Machine-learned estimates follow: all values approximate what the named method would give, and none is a calculation or measurement. Some random noise has been added.

For the niobium (110)/YLF (101) interface after the addition of B at a coverage of 1/3 ML (remark: not checked against measurements), we find the ML-predicted r²SCAN impurity-modified work of separation to be 0.3 J/m2.
According to ML-predicted r²SCAN+rVV10, the relaxed separation work (lower of the values for leaving the impurity on the film or on the substrate) for antimony (0001) bonded to V-terminated SrVO₃ (001) with O at a coverage of 0.83 ML in between (remark: this method has passed no lab check, and failed one on pairs that react) equals 0.5 J/m2.
We consider the molybdenum (110)/TaN-terminated ditantalum nitride (101̄1) interface with a sheet density of 4.9e14 N atoms per cm² (remark: this method has passed no lab check, and failed one on pairs that react), for which the ML-predicted r²SCAN+rVV10 impurity-modified work of separation is 3.5 J/m2.
In the ML-predicted r²SCAN+rVV10 description of the gold (001)/Hf-terminated strontium hafnate (101) interface with S at 1/2 monolayer coverage (remark: this method failed a lab check: a work of adhesion's change between two substrates), the relaxed adhesion energy (work per area to split the interface, minimized over which surface keeps the impurity) is 1.0 J/m2.
Note on tetragonal zirconia-structured zirconia (101) coated with iridium (111), with Zr at 0.71 monolayer coverage at the boundary (remark: this method failed a lab check: a work of adhesion's change between two substrates): separation energy per unit area (after relaxation, impurity kept on the side that minimizes the energy) with ML-predicted r²SCAN+rVV10 is about 2.4 J/m2.
The ML-predicted r²SCAN result for the separation energy per unit area (after relaxation, impurity kept on the side that minimizes the energy) of antimony (0001) on Re-terminated rhenium diboride (0001) with O impurities at 1.4e15 cm⁻² where the two meet (remark: not checked against measurements) is about 0.07 J/m2.
ML-predicted r²SCAN+rVV10 puts the work of separation after relaxation for rhodium (111)/lithium fluoride (001) with 3.5 atoms/nm² of C between film and substrate (remark: this method failed a lab check: a work of adhesion's change between two substrates) at 0.3 J/m2.
If ML-predicted r²SCAN is used for a layer of rhodium (001) on a substrate of 4H-structured silicon carbide (101̄0) with N at an areal density of 2.2 nm^-2 sandwiched between them (remark: not checked against measurements), the resulting relaxed film-substrate work of separation is 3.5 J/m2.
The work of separation obtained with ML-predicted r²SCAN for the antimony (0001)/lanthanum oxybromide (001) boundary decorated with O at an areal density of 7.3 nm^-2 (remark: not checked against measurements) is 0.1 J/m2.
